These calculated values have been blurred a little, so none is exact.

Modelling Co deposited on GaAs(001) (remark: this method failed a lab check: a barrier's change between two contacts on one III–V crystal; this method failed a lab check: a barrier's change between two nitrides or other such compounds on Si or Ge) with approximate r2SCAN with HSE06 band edges, one finds that the barrier height Φ_Bn is 0.81 eV.
Approximate r2SCAN+rVV10 with HSE06 band edges predicts the barrier height Φ_Bn for the W(110)/1L-PtSe₂ contact (remark: the sheet didn't stay whole; this method failed a lab check: a barrier's change between two contacts, against spectra) to be about 1.24 eV.
Within the approximate r2SCAN with HSE06 band edges approximation, the barrier height Φ_Bn for TaGe₂ deposited on GaAs(001) (remark: this method failed a lab check: a barrier's change between two contacts on one III–V crystal; this method failed a lab check: a barrier's change between two nitrides or other such compounds on Si or Ge) takes the value 0.65 eV.
Entry for NbN deposited on ZnSe(001) (remark: this method failed a lab check: a barrier's change between two contacts on one III–V crystal; this method failed a lab check: a barrier's change between two nitrides or other such compounds on Si or Ge): approximate r2SCAN with HSE06 band edges barrier height Φ_Bn = 1.27 eV.
In approximate r2SCAN+rVV10 with HSE06 band edges, the barrier height Φ_Bn associated with the Be(10-10) (P6₃/mmc)/GaBO₃(10-14) (R-3c) interface (remark: this method failed a lab check: a barrier's change between two metals on one substrate) is about 1.2 eV.
The predicted barrier height Φ_Bn for YIn deposited on GaAs(110) (remark: this method failed its lab check), using approximate r2SCAN with HSE06 band edges, is 0.6 eV.
For the Ir(111) (Fm-3m)/MgB₇(011) (Imma) interface (remark: this method failed a lab check: a barrier's change between two metals on one substrate), approximate r2SCAN+rVV10 with HSE06 band edges gives the barrier height Φ_Bn as 1.30 eV.
In this work, the barrier height Φ_Bn for the Ag(001)–YF₃(001) (β-YF3 type) interface at the approximate r2SCAN+rVV10 with HSE06 band edges level is 4.3 eV.
For the TiAl(101)–Hf-terminated SrHfO₃(101) (orthorhombic perovskite type) interface, the barrier height Φ_Bn at the approximate r2SCAN+rVV10 with HSE06 band edges level of theory is about 1.46 eV.
For TaRh₃ deposited on Ge(110) (remark: this method failed its lab check), the barrier height Φ_Bn expected from approximate r2SCAN with HSE06 band edges is 1.11 eV.
If approximate r2SCAN+rVV10 with HSE06 band edges is used for Fm-3m Rh(111) on F-43m ZnSe(111)A (remark: this method failed a lab check: a barrier's change between two metals on one substrate), the resulting barrier height Φ_Bn is about 1.7 eV.
Our approximate r2SCAN with HSE06 band edges estimate of the barrier height Φ_Bn for MoSi₂ deposited on CdS(000-1) (remark: this method failed a lab check: a barrier's change between two contacts on one III–V crystal; this method failed a lab check: a barrier's change between two nitrides or other such compounds on Si or Ge) is about 0.0 eV.
The approximate r2SCAN with HSE06 band edges value of the barrier height Φ_Bn for CuAl₂ deposited on AlGaSb₂(001) (remark: this method failed its lab check) is 0.57 eV.
